Task: estimate the ML-HSE06 result for Ca4Au2Bi5 [No. 10].
Answer: estimated VBM–CBM gap 0.00 eV

Q: What does ML-HSE06 give for Ga3IO8 [No. 46]?
A: The estimated VBM–CBM gap is 2.24 eV.

Q: What does ML-HSE06 give for Sr2MnAs2 [No. 72]?
A: The estimated VBM–CBM gap is 1.69 eV.

Task: estimate the ML-HSE06 result for Zr2IrB10 [No. 55].
Answer: estimated VBM–CBM gap 0.00 eV

Q: What does ML-HSE06 give for AgTaWS4 [No. 63]?
A: The estimated VBM–CBM gap is 0.79 eV.

Q: What does ML-HSE06 give for K8Bi3Ta5O24 [No. 221]?
A: The estimated VBM–CBM gap is 2.12 eV.

Task: estimate the ML-HSE06 result for Bi2ZnZrO6 [No. 14].
Answer: estimated VBM–CBM gap 3.98 eV

Task: estimate the ML-HSE06 result for Ca(BF4)3 [No. 176].
Answer: estimated VBM–CBM gap 0.00 eV